compound, space group, system, functional, remark, result
tetragonal Nb4Bi3, I4/mmm, -, ML-r2SCAN, -, average linear thermal expansivity at room temperature 11 ppm/°C
rhombohedral Sr2NBr, R-3m, (02-21) face, ML-r2SCAN+rVV10, -, ionisation energy 3.2 eV
orthorhombic BeRe3N6, Pmmm, -, ML-r2SCAN, -, shear modulus μ 146 GPa
orthorhombic LaNd2W2N7, Cmc2_1, (010) face, ML-r2SCAN, 4f levels left out, ionisation energy 5.0 eV
monoclinic CaAu2Al3, C2/m, (60-1) face, an ML model of the study of adsorption in HSE06 (starting from r2SCAN's structures), -, ΔE_O* (HSE06) -2.0 eV
orthorhombic Sc4Ge3Se, Cmcm, (101) face, ML-r2SCAN, -, work function φ 3.9 eV
YCu3Co4O12, Im-3, "(310) surface, from the bulk band edges", ML-r2SCAN+U, -, ionisation energy 6.3 eV
Rb2PO3F, Pnma, -, ML-HSE06, -, predicted energy gap 6.2 eV
R-3m Pt3Te4(0001) on I-42m Cu2HgSiTe4(001), -, -, ML-r2SCAN+rVV10, this method failed a lab check, work of separation W_sep 0.5 J/m^2
rhombohedral Ac6TcO12, R-3, (01-12) face, ML-r2SCAN, -, surface energy σ 0.8 J/m^2
RhSc on amorphous Al2O3, -, -, ML-r2SCAN, a learned potential made the glass; this method failed a lab check, effective work function (EWF) 3.7 eV
monoclinic CsInP2O7, P2_1/c, phosphorus vacancy (V_P), ML-HSE06, further charges may be stable, (0/−1) acceptor level above the valence band 2.9 eV
monoclinic ScTaNbO6, Cc, "(13-3) face, from the bulk band edges", ML-HSE06, -, ionisation energy 4.9 eV
orthorhombic Ag2SrIn2S5, C222_1, (011) face, ML-r2SCAN, -, ionisation energy 5.7 eV
tetragonal LaTiAsO, P4/nmm, -, ML-HSE06, -, predicted energy gap 0.0 eV
"largely disordered W3Ba/a-Al2O3 interface, interfacial oxygen 4.5 nm⁻²", -, -, ML-r2SCAN, a learned potential made the glass, unrelaxed work of separation 2.1 J/m^2
orthorhombic LiIBr2, Pmmn, -, ML-r2SCAN+rVV10, -, predicted energy gap 1.1 eV
LaBaBr5, C2/c, -, ML-r2SCAN+U, -, shear modulus μ 14 GPa
Ni2NbIrO8, Cmm2, -, ML-r2SCAN, -, formation energy from the elements -1.5 eV/atom
tetragonal PdP2, P4_32_12, "nitrogen in an interstitial position (N_i), under the most favorable growth conditions for the defect", ML-r2SCAN with HSE06 band edges, further charges may be stable, formation energy for EF in the middle of the band gap 3.4 eV
orthorhombic AgSiSbS4, Imma, -, ML-HSE06, -, predicted energy gap 0.9 eV
Cd2BeO3, Cc, (33-1) surface, ML-r2SCAN+rVV10, -, surface energy σ 1.2 J/m^2
tetragonal La4Y2AlV2Si6, P4/mbm, (310) face, ML-r2SCAN, -, surface energy σ 1.3 J/m^2
triclinic Hf3GeO8, P1, -, ML-r2SCAN+rVV10, -, bulk modulus B 211 GPa